Estimated by a model fitted to DFT

Calculations on the complex formed by phosphorus at the silicon position and bromine at the silicon position in 4H-SiC in P6_3mc with estimated HSE06 hybrid DFT yield an Eb for EF at the VBM (energy released on pairing) of -1.42 eV.